formula	symmetry	functional	bulk modulus B [GPa]
Ba10Sr7Ge9Se30	R-3	ML-r2SCAN+rVV10	36
ZnAgCa2	Fm-3m, cubic	ML-r²SCAN	39
TiNb4	I4/m	ML-r²SCAN	159
AlAuBa2	Amm2, orthorhombic	ML-r²SCAN	24
PdCu2CoMn2O12	P21/c, monoclinic	ML-r²SCAN	150
Np2NiK3O9	P-3m1, trigonal	ML-r2SCAN+U	108
SrAl2As2Se7	R32	ML-r²SCAN	25
WGaBaO5	C2/c, monoclinic	ML-r2SCAN+U	115
Mn5BaO6	C2/m, monoclinic	ML-r²SCAN	126
AlNiGe2	Cmmm, orthorhombic	ML-r²SCAN	105
ZnCo4O8	C2/m	ML-r2SCAN+U	103
SnBa7Ge2O2	Cmmm, orthorhombic	ML-r²SCAN	36